Surrogate-model predictions

AgGaTe2(101) [I-42d] covered by AgBr(110) [Fm-3m] was studied in ML-predicted r2SCAN+rVV10, where its work of separation W_sep equals 0.49 J/m2.
Within ML-predicted r2SCAN+rVV10, Mo(110) [Im-3m] covered by Ni2In3(01-11) [P-3m1] is found to have a work of separation W_sep of 3.24 J/m2.
Within ML-predicted r2SCAN+rVV10, HoHg(110) [Pm-3m] covered by NiB(111) [Cmcm] is found to have a work of separation W_sep of 2.84 J/m2.
the BeAl2O4(100)–Re(0001) interface was studied in ML-predicted r2SCAN+rVV10 (remark: this method failed a lab check: a work of adhesion's change between two substrates), where its work of separation W_sep equals 1.62 J/m2.
CeO2(111) [Fm-3m] covered by TiAl(001) [P4/mmm] was studied in ML-predicted r2SCAN+rVV10 (remark: this method failed a lab check: work of separation), where its work of separation W_sep equals 3.17 J/m2.
Within ML-predicted r2SCAN+rVV10, the Sc-terminated ScB2(0001)–Ni(111) interface (remark: this method has passed no lab check, and failed one on pairs that react) is found to have a work of separation W_sep of 4.52 J/m2.
As2Te3(100) [C2/m] covered by Ta2C(0001) [P-3m1] was studied in ML-predicted r2SCAN+rVV10 (remark: this method failed a lab check: work of separation), where its work of separation W_sep equals 3.02 J/m2.
I4/mcm Pt3Ge(112) on I-42d ZnGeP2(110) was studied in ML-predicted r2SCAN+rVV10 (remark: this method failed a lab check: work of separation), where its work of separation W_sep equals 2.39 J/m2.
Pm-3m PdCu3(110) on I4/mmm MoSi2(001) was studied in ML-predicted r2SCAN+rVV10, where its work of separation W_sep equals 3.69 J/m2.
Ba3Nb2O8(0001) [R-3m] covered by YNi2(100) [Fd-3m] was studied in ML-predicted r2SCAN+rVV10 (remark: this method failed a lab check: work of separation), where its work of separation W_sep equals 1.36 J/m2.
Within ML-predicted r2SCAN+rVV10, Li2S(110) [Fm-3m] covered by Hf5Al3N(10-10) [P63/mcm] (remark: this method failed a lab check: work of separation) is found to have a work of separation W_sep of 1.02 J/m2.
Within ML-predicted r2SCAN+rVV10, Li(111) [Im-3m] covered by Y5Si3(0001) [P63/mcm] is found to have a work of separation W_sep of 1.58 J/m2.
Within ML-predicted r2SCAN+rVV10, W2C(010) [Pbcn] covered by TbHg(110) [Pm-3m] is found to have a work of separation W_sep of 3.59 J/m2.
Within ML-predicted r2SCAN+rVV10, CuI(100) [F-43m] covered by MoO3(100) [Pnma] is found to have a work of separation W_sep of 0.33 J/m2.
Within ML-predicted r2SCAN+rVV10, BaTiO3(110) [P4mm] covered by CuAu3(111) [Pm-3m] (remark: this method failed a lab check: work of separation) is found to have a work of separation W_sep of 0.83 J/m2.
the rutile-structured GeO2(110)–Ce(001) interface was studied in ML-predicted r2SCAN+rVV10 (remark: this method failed a lab check: a work of adhesion's change between two substrates), where its work of separation W_sep equals 2.82 J/m2.